Estimated by a model fitted to DFT

* α-Al2O3, Sn on the Al site beside P on the Al site: ML-predicted HSE06 neutral binding energy 0.92 eV
* ferroelectric orthorhombic HfO2, complex of Be substituting for Hf and Lu in place of one Hf atom: ML-HSE06 binding energy for Be_Hf(+1) + Lu_Hf(0) → Be_Hf–Lu_Hf(+1) 1.21 eV